rhombohedral CdGa$_{4}$P$_{4}$Te in R3m, #160 / ML-r2SCAN+rVV10 and r2SCAN / centre of the most intense infrared absorption band: 327 cm^-1
cubic ScSe(100) deposited on tetragonal Mn$_{2}$Au(110) / ML-r2SCAN+rVV10 / contact potential: -1.66 eV
rhombohedral Ba$_{8}$Au$_{3}$ in R$\bar{3}$, #148 / ML-r2SCAN meta-GGA / Debye-averaged speed of sound: 1.195 km/s
C13H17N7O in P-1 / ML-r2SCAN+rVV10 shifted to the HSE06 gap / direct absorption onset at α = 1 μm⁻¹: 4.23 eV